Surrogate-model predictions for possibly hypothetical materials.

With ML-DFT (r2SCAN), we obtain for tetraberyllium boride on silicon(110), with interfacial As an interface energy E_int of 1.13 J m⁻².
With ML-DFT (r2SCAN), we obtain for the (10-11) surface of HfNi3Si2 [P6/mmm] a work function φ of 4.50 eV.
Calculations on P3121 Te(10-10) on F-43m BeSe(110) with ML-r2SCAN+rVV10 with HSE06 band edges yield a valence band discontinuity ΔE_v (positive if higher in Te) of 1.63 eV.
Calculations on Br_Se in AgRbSe4 [#19] with ML-DD-RSH-CAM (remark: further charges may be stable) yield a (+1/0) donor level above the valence band of 0.80 eV.
With an ML model of a dielectric-dependent hybrid + spin-orbit coupling, we obtain for the β-Al0.25In0.5Ga1.25O3/β-Al1.5Ga0.5O3 heterojunction on a (001) β-Al1.5In0.25Ga0.25O3 substrate (remark: this method failed a lab check) a valence band discontinuity ΔE_v (positive if higher in β-Al0.25In0.5Ga1.25O3) of 0.57 eV.
Calculations on FeSiAsTe [P1] with ML-DFT (r2SCAN) yield a rigidity modulus of 29.0 GPa.
Calculations on Cu2CdGeTe3S [Cm] with ML-DFT (r2SCAN) yield an average lattice thermal conductivity κ_L at 300 K without isotope scattering (Boltzmann transport equation, r2SCAN) of 3.9 W/m-K.
With ML-r2SCAN+rVV10 and HSE06, we obtain for C2H10F10N2U2 [#15] a static dielectric constant ε_0 of 8.0.
With ML-r2SCAN+rVV10, we obtain for iron(110) in contact with Al-terminated Nb2AlC(0001) (211 MAX structure) (remark: this method failed a lab check) a work of interfacial separation per unit area of 4.08 J m⁻².
Calculations on perovskite VYO3 [#62] with ML-r2SCAN+U+rVV10 yield a heat of formation of -3.34 eV/atom.
With ML-DFT (r2SCAN), we obtain for Y2CdSb3 [P-4m2] a bulk resistivity at room temperature of 31.8 micro-ohm cm.
With ML-DFT (r2SCAN), we obtain for a pair of Si_Ge and Ge_Si antisite defects in Rb2GeSi3O9 [#176] (charge: 0) a ΔE for site exchange of a nearby atom pair of 1.01 eV.